Predictions of a model fitted to DFT for materials that may not exist (not simulated directly)

Calculations on a (0001)-oriented surface of Ir2GaCrO6 (iridium gallium chromium oxide) (R3) with ML-r2SCAN+U yield a surface energy σ of 1.33 J/m^2.